Machine-learning estimates, not calculations

{"compound": "Ga(010) on C(001) (diamond structure)", "method": "ML-estimated r2SCAN+rVV10", "remark": "this method failed its lab check", "work of separation [J/m²]": 2.34}
{"compound": "Ti₂GaC(0001) deposited on W₂C(010)", "method": "ML-estimated r2SCAN+rVV10", "work of separation [J/m²]": 5.16}
{"compound": "LaRu₂(111) deposited on rhombohedral Al₂O₃(0001)", "method": "ML-estimated r2SCAN+rVV10", "remark": "this method failed a lab check: work of separation", "work of separation [J/m²]": 2.21}
{"compound": "Sc₂Te₃(001) deposited on CdSnAs₂(110)", "method": "ML-estimated r2SCAN+rVV10", "work of separation [J/m²]": 0.94}
{"compound": "I4/mcm Mo2B(001) on Fm-3m Al(110)", "method": "ML-estimated r2SCAN+rVV10", "work of separation [J/m²]": 3.75}
{"compound": "Ba₂OTe(001) deposited on Sb₂S₃(100)", "method": "ML-estimated r2SCAN+rVV10", "work of separation [J/m²]": 0.31}
{"compound": "InP(110) deposited on wurtzite CuI(112̄0)", "method": "ML-estimated r2SCAN+rVV10", "work of separation [J/m²]": 0.41}
{"compound": "Pt(111) on SrMoO4(112) (scheelite structure)", "method": "ML-estimated r2SCAN+rVV10", "remark": "this method failed a lab check: a work of adhesion's change between two substrates", "work of separation [J/m²]": 0.76}
{"compound": "YIr₂(110) deposited on YPtSb(110)", "method": "ML-estimated r2SCAN+rVV10", "remark": "this method failed a lab check: work of separation", "work of separation [J/m²]": 2.86}
{"compound": "P4/nmm CuMnAs(001) on Cc Cu2GeSe3(010)", "method": "ML-estimated r2SCAN+rVV10", "remark": "this method failed a lab check: work of separation", "work of separation [J/m²]": 1.79}
{"compound": "Y₃Ge₅(001) deposited on LiAlSi(100)", "method": "ML-estimated r2SCAN+rVV10", "remark": "this method failed a lab check: work of separation", "work of separation [J/m²]": 2.06}
{"compound": "Pt₃Te₄(0001) deposited on In(101)", "method": "ML-estimated r2SCAN+rVV10", "work of separation [J/m²]": 0.68}
{"compound": "NbB₂(101̄1) deposited on LaRh(010)", "method": "ML-estimated r2SCAN+rVV10", "work of separation [J/m²]": 2.39}
{"compound": "Fm-3m VN(100) on P63/mmc K3As(10-11)", "method": "ML-estimated r2SCAN+rVV10", "remark": "this method failed a lab check: work of separation", "work of separation [J/m²]": 0.48}
{"compound": "Tc(0001) deposited on BaCu₂Se₂(001)", "method": "ML-estimated r2SCAN+rVV10", "remark": "this method failed a lab check: work of separation", "work of separation [J/m²]": 2.68}
{"compound": "Fm-3m HfB12(111) on R-3m Bi(0001)", "method": "ML-estimated r2SCAN+rVV10", "work of separation [J/m²]": 0.94}
{"compound": "Ni₂Ge(001) deposited on BaO(100)", "method": "ML-estimated r2SCAN+rVV10", "remark": "this method failed a lab check: work of separation", "work of separation [J/m²]": 1.57}
{"compound": "Zn(0001) deposited on RbTmO₂(101̄1)", "method": "ML-estimated r2SCAN+rVV10", "remark": "this method failed a lab check: work of separation", "work of separation [J/m²]": 0.42}
{"compound": "hexagonal GaN(0001)B deposited on ScCl₃(0001)", "method": "ML-estimated r2SCAN+rVV10", "work of separation [J/m²]": 0.33}
{"compound": "ZrSi₂(021) deposited on Co₂FeAl(110)", "method": "ML-estimated r2SCAN+rVV10", "work of separation [J/m²]": 3.33}
{"compound": "YbIn(110) deposited on LaSn₃(100)", "method": "ML-estimated r2SCAN+rVV10", "work of separation [J/m²]": 1.56}
{"compound": "Pa-3 PdAs2(100) on Pm-3m YPt3(110)", "method": "ML-estimated r2SCAN+rVV10", "work of separation [J/m²]": 2.93}
{"compound": "Cu(001)/MoC(101̄1)", "method": "ML-estimated r2SCAN+rVV10", "remark": "this method has passed no lab check, and failed one on pairs that react", "work of separation [J/m²]": 3.22}
{"compound": "TaRu(101) deposited on BaMoO₄(101)", "method": "ML-estimated r2SCAN+rVV10", "remark": "this method failed a lab check: work of separation", "work of separation [J/m²]": 1.14}